Estimated by a model fitted to DFT

Task: estimate the ML-estimated r²SCAN result for Co hopping between interstitial positions in GaAs (gallium arsenide) (3+ charge state).
Answer: migration barrier 1.02 eV